Machine-learning estimates for possibly hypothetical materials (not first-principles results).

amorphous Hf36In34Ga19Sn11 oxide
functional: ML-r²SCAN with HSE06's shift
remark: a learned potential made the glass; this method failed a lab check
estimated Tauc gap: 3.41 eV

a-Si0.53Ta0.47O1.29N0.63
functional: ML-r²SCAN with HSE06's shift
remark: a learned potential made the glass; this method failed a lab check
estimated Tauc gap: 3.67 eV

amorphous Hf34B26Al21Sc19 oxide
functional: ML-r²SCAN with HSE06's shift
remark: a learned potential made the glass; this method failed a lab check
estimated Tauc gap: 5.78 eV

a-La0.71Hf0.29O0.82N0.55
functional: ML-r²SCAN with HSE06's shift
remark: a learned potential made the glass; this method failed a lab check
estimated Tauc gap: 3.06 eV

amorphous Ta70Al17Mo6B7 oxide
functional: ML-r²SCAN with HSE06's shift
remark: a learned potential made the glass; this method failed a lab check
estimated Tauc gap: 4.51 eV

a-B2O3-La2O3-P2O5 (molar ratio 48:29:23)
functional: ML-r²SCAN with HSE06's shift
remark: a learned potential made the glass; this method failed a lab check
estimated Tauc gap: 6.76 eV

amorphous Si63Ti24Co13 oxide
functional: ML-r²SCAN with HSE06's shift
remark: a learned potential made the glass; this method failed a lab check
estimated Tauc gap: 4.67 eV

a-Ta2O5-TiO2-In2O3 (molar ratio 43.8:43.8:12.5)
functional: ML-r²SCAN with HSE06's shift
remark: a learned potential made the glass; this method failed a lab check
estimated Tauc gap: 4.31 eV